Formula  Symmetry  Case  Theory  ω at 50% κph accumulation [cm^-1]
Ba3Ca9Fe8O32  Cccm  at 300 K  ML-r2SCAN+U  64
monoclinic Zn₂Hg₃Bi₁₀Se₂₀  Cm  T/K = 300  ML-r2SCAN+rVV10  19
AsTa3O8  P21/c  at 300 K  ML-r2SCAN  51
triclinic FeRu₂(Ta₂O₇)₂  P1̄  T/K = 300  ML-r2SCAN  60
BaBO2(OH)  P21/c  at 300 K  ML-r2SCAN  45
triclinic SbSeS₂  P1  T/K = 300  ML-r2SCAN+rVV10  26
trigonal bismuth triiodide  P3̄1m  T/K = 300  ML-r2SCAN+rVV10  20
orthorhombic Y₃In₅O₁₂  Pnma  T/K = 300  ML-r2SCAN+U  49
monoclinic Mg₂Ge₂Sb₃P  C2  T/K = 300  ML-r2SCAN  35
monoclinic nickel tungstate  C2/m  T/K = 300  ML-r2SCAN+U  54
Ba3Ni2O4F2  I4/mmm  at 300 K  ML-r2SCAN  63
NaPt(SO4)2  C2/m  at 300 K  ML-r2SCAN  57
trigonal Al₂MoO₆  P3̄1m  T/K = 300  ML-r2SCAN  128
CsRbMgMoP2O10  Fdd2  at 300 K  ML-r2SCAN  56
orthorhombic Rb₃LaGaPo₂O₂  Immm  T/K = 300  ML-r2SCAN+rVV10  32
Cs4HfZrF12  P-1  at 300 K  ML-r2SCAN  27